formula & method & remark & result \\
\hline
orthorhombic GdAlO3(100)/cubic BeSe(100) & ML-r2SCAN+rVV10 with HSE06 band edges & 4f levels left out & hole barrier from GdAlO3 into BeSe -3.27 eV \\
skutterudite IrAs3(100)/rhombohedral RbSmO2(0001) & ML-r2SCAN+rVV10 with HSE06 band edges & 4f levels left out & hole barrier from IrAs3 into RbSmO2 0.80 eV \\
Pmc21 ScAlN2(100) [wurtzite (11-20)] on Fm-3m Xe(111) & ML-r2SCAN+rVV10 with HSE06 band edges & - & hole barrier from ScAlN2 into Xe 3.61 eV \\
cubic ScAuSn(110)/tetragonal CuInS2(110) & ML-r2SCAN+rVV10 with HSE06 band edges & - & hole barrier from ScAuSn into CuInS2 1.07 eV \\
tetragonal ZnSiAs2(110)/trigonal ZrSe2(0001), fit 2 & ML-r2SCAN+rVV10 with HSE06 band edges & - & hole barrier from ZnSiAs2 into ZrSe2 0.36 eV \\
I4/m Ba2CaWO6(112) on C2/c Nb2O5(100) & ML-r2SCAN+rVV10 with HSE06 band edges & - & hole barrier from Ba2CaWO6 into Nb2O5 0.14 eV \\
P3121 Te(10-10) on Pnma LaLuO3(001) & ML-r2SCAN+rVV10 with HSE06 band edges & - & hole barrier from Te into LaLuO3 1.88 eV \\
monoclinic Gd3BiO3(100)/tetragonal CuGaSe2(110) & ML-r2SCAN+rVV10 with HSE06 band edges & 4f levels left out & hole barrier from Gd3BiO3 into CuGaSe2 1.47 eV \\
α-CaF2(110)/cubic Sc2O3(100) & ML-r2SCAN+rVV10 with HSE06 band edges & - & hole barrier from CaF2 into Sc2O3 -2.72 eV \\
stannite-type Ag2ZnSnS4(103)/triclinic CaGe2O5(10-1) & ML-r2SCAN+rVV10 with HSE06 band edges & - & hole barrier from Ag2ZnSnS4 into CaGe2O5 2.25 eV \\
P-3m1 MgI2(0001) on Fd-3m Ge(100) & ML-r2SCAN+rVV10 with HSE06 band edges & - & hole barrier from MgI2 into Ge -2.52 eV \\
tetragonal CuAlSe2(110)/tetragonal SnO2(110), fit 2 & ML-r2SCAN+rVV10 with HSE06 band edges & - & hole barrier from CuAlSe2 into SnO2 2.62 eV \\
cubic BaZrO3(110)/cubic PbS(100), fit 2 & ML-r2SCAN+rVV10 with HSE06 band edges & - & hole barrier from BaZrO3 into PbS -2.75 eV \\
rhombohedral YI3(0001)/trigonal Hf2N2S(01-11) & ML-r2SCAN+rVV10 with HSE06 band edges & - & hole barrier from YI3 into Hf2N2S -1.59 eV \\
tetragonal Zr3GeO8(001)/rhombohedral CaCN2(11-20) & ML-r2SCAN+rVV10 with HSE06 band edges & - & hole barrier from Zr3GeO8 into CaCN2 -1.97 eV \\
Pca21 Bi2MoO6(110) on P63/mmc CuScO2(11-20) & ML-r2SCAN+rVV10 with HSE06 band edges & - & hole barrier from Bi2MoO6 into CuScO2 -1.68 eV \\
rhombohedral KHoS2(10-14)/cubic AlAs(100) & ML-r2SCAN+rVV10 with HSE06 band edges & 4f levels left out & hole barrier from KHoS2 into AlAs -1.58 eV \\
tetragonal Zr3GeO8(001)/monoclinic Mg3P2O8(011) & ML-r2SCAN+rVV10 with HSE06 band edges & - & hole barrier from Zr3GeO8 into Mg3P2O8 -0.06 eV \\
cubic AlP(110)/orthorhombic Si2CN4(100) & ML-r2SCAN+rVV10 with HSE06 band edges & - & hole barrier from AlP into Si2CN4 1.22 eV \\
I-42d MgGeAs2(100) on I41/a CaMoO4(001) & ML-r2SCAN+rVV10 with HSE06 band edges & - & hole barrier from MgGeAs2 into CaMoO4 4.00 eV \\
InSe(0001) (P6_3/mmc)/hexagonal CaIn2P2(0001) & ML-r2SCAN+rVV10 with HSE06 band edges & - & hole barrier from InSe into CaIn2P2 -0.83 eV \\
cubic AgBr(100)/rhombohedral AgScO2(01-12) & ML-r2SCAN+rVV10 with HSE06 band edges & - & hole barrier from AgBr into AgScO2 0.36 eV \\
orthorhombic Cd2GeAs4(100)/trigonal BaMg2Sb2(0001) & ML-r2SCAN+rVV10 with HSE06 band edges & - & hole barrier from Cd2GeAs4 into BaMg2Sb2 0.07 eV \\
cubic GeTe(111)/tetragonal KInTe2(100) & ML-r2SCAN+rVV10 with HSE06 band edges & - & hole barrier from GeTe into KInTe2 1.64 eV \\
cubic ZrO2(111)/cubic SrTiO3(110) & ML-r2SCAN+rVV10 with HSE06 band edges & - & hole barrier from ZrO2 into SrTiO3 -0.01 eV \\
cubic TiPtSn(110)/bixbyite Dy2O3(110) & ML-r2SCAN+rVV10 with HSE06 band edges & 4f levels left out & hole barrier from TiPtSn into Dy2O3 3.38 eV \\
monoclinic Zn2V2O7(110)/orthorhombic BaI2(101) & ML-r2SCAN+rVV10 with HSE06 band edges & - & hole barrier from Zn2V2O7 into BaI2 -1.92 eV \\
I4/mmm Ba4As2O(001) on Pnma GdAlO3(001) & ML-r2SCAN+rVV10 with HSE06 band edges & 4f levels left out & hole barrier from Ba4As2O into GdAlO3 3.35 eV \\
P-4m2 InGaP2(112) [zincblende (110)] on P63mc ZnS(10-10) [4H polytype] & ML-r2SCAN+rVV10 with HSE06 band edges & - & hole barrier from InGaP2 into ZnS 1.02 eV \\
rhombohedral MgCN2(01-12)/B1 MgO(100) & ML-r2SCAN+rVV10 with HSE06 band edges & - & hole barrier from MgCN2 into MgO 0.66 eV \\
P-4m2 InGaSb2(112) [zincblende (110)] on I4/mmm Th2N2Te(101), fit 2 & ML-r2SCAN+rVV10 with HSE06 band edges & - & hole barrier from InGaSb2 into Th2N2Te 0.40 eV \\
hexagonal AlN(11-20)/cubic Sc2O3(100) & ML-r2SCAN+rVV10 with HSE06 band edges & - & hole barrier from AlN into Sc2O3 0.88 eV \\